Surrogate-model predictions

| formula | functional | work of separation [J/m²] |
|---|---|---|
| cubic MgS(100)/cubic MgRh$_2$O$_4$(100) junction | surrogate r2SCAN+rVV10 | 1.5 |
| hexagonal WSe$_2$(0001)/rhombohedral B(10-11) junction | surrogate r2SCAN+rVV10 | 0.8 |